Compound & Theory & Remark & Electron barrier from the first layer into the second [eV] \\
\hline
Ca$_{0.5}$Pb$_{0.5}$Zr$_{0.5}$Hf$_{0.5}$O$_3$/BaZr$_{0.5}$Sn$_{0.5}$O$_3$ on a (001) La$_{0.5}$Bi$_{0.5}$LuO$_3$ substrate & an ML model of a dielectric-dependent hybrid + spin-orbit coupling & this method failed a lab check & 0.62 \\
β-In0.5Ga1.5O3/β-Al0.5In0.5GaO3 on β-Al0.25Ga1.75O3(010) & an ML model of a dielectric-dependent hybrid + spin-orbit coupling & this method failed a lab check & 0.39 \\
interface of PbTi$_{0.5}$Sn$_{0.5}$O$_{3}$ with BiY$_{0.5}$Al$_{0.5}$O$_{3}$, strained to SrSnO$_{3}$ (001) & an ML model of a dielectric-dependent hybrid + spin-orbit coupling & this method failed a lab check & 0.14 \\
β-Al1.25Ga0.75O3/β-Ga2O3 on β-Ga2O3(−201) & an ML model of a dielectric-dependent hybrid + spin-orbit coupling & this method failed a lab check & -1.04 \\